AlAs0.4375Sb0.5625–Zn0.625Cd0.375Se heterointerface on InP(001)
functional: ML-HSE06+SOC
remark: this method failed a lab check
conduction band offset ΔE_c (positive if lower in AlAs0.4375Sb0.5625): -0.73 eV

a-Sn20Ge35Sb14Te31 (at.%)
functional: ML-r2SCAN+rVV10
remark: a learned potential made the glass
energy of formation ΔE_f: 0.05 eV/atom